Estimates for ideal, clean interfaces

According to surrogate r2SCAN+rVV10, the RuO$_2$(110) (P4$_2$/mnm)/ScAl$_3$(100) (Pm-3m) interface has a separation work of 4.03 J/m². At the surrogate r2SCAN+rVV10 level, the Cu$_2$GeTe$_3$(101) (Imm2)/Pt$_6$Si$_5$(001) (P2$_1$/m) interface shows a separation work of 2.01 J/m². According to surrogate r2SCAN+rVV10, Sr(111) bonded to Ta$_2$B(101) (remark: this method has passed no lab check, and failed one on pairs that react) has an ideal work of separation (W$_{sep}$) of 2.11 J/m². At the surrogate r2SCAN+rVV10 level, Pm-3m TiRe(100) on R3m MoS2(0001) (remark: this method failed a lab check: work of separation) shows a separation work of 2 J/m².